A fitted model's guesses for possibly hypothetical materials (not simulated directly)

Calculations on As and Ru on each other's sites in AsRu3 (space group P-6m2) (charge: 0) with ML-DFT-r2SCAN yield a formation energy of a close antisite pair of 2.15 eV. With ML-HSE06 + spin-orbit coupling, we obtain for Al0.875Ga0.125As/In0.3125Al0.5Ga0.1875P on Si(110) (remark: this method failed a lab check) a hole barrier from Al0.875Ga0.125As into In0.3125Al0.5Ga0.1875P of 0.35 eV. Calculations on a Va(Sn) center in ordered Sn0.5Ge0.5Se1.2S0.8 (space group R3, rhombohedral) with ML-DFT-HSE06 (remark: further charges may be stable) yield a charge-state transition level (+1/0) referenced to the VBM of 0.63 eV. Calculations on TaNSe (space group R-3m) with ML-r²SCAN+rVV10 yield an incompressibility of 65 GPa.